Estimated by a model fitted to DFT

With surrogate r²SCAN+rVV10, we obtain for cubic LaZn(110)/monoclinic Bi2Se3O10(100) (remark: this method failed a lab check: work of separation) a W_sep of 2.57 J/m².